Learned estimates of DFT results for known or invented materials:

We ran ML-r2SCAN with HSE06 band edges on an YB₁₂/4H-SiC (0001̄) stack (remark: this method failed a lab check) and found that its n-type SBH is 2.0 eV.